Surrogate-model predictions

estimated HSE06 run on monoclinic HfO2, single Sc atom replacing Hf paired with substitutional Li on the Hf site at nearest-neighbour distance finished: defect-pair binding energy for Li_Hf(+1) + Sc_Hf(0) → Li_Hf–Sc_Hf(+1) = 0.77 eV
ML-estimated HSE06 run on monoclinic ZrO2 (P21/c), first-neighbour pair formed by Ag on the Zr sublattice and the Al_Zr substitutional defect finished: binding energy (positive if they attract) (Ag_Zr(0) + Al_Zr(0) → Ag_Zr–Al_Zr(0)) = 1.33 eV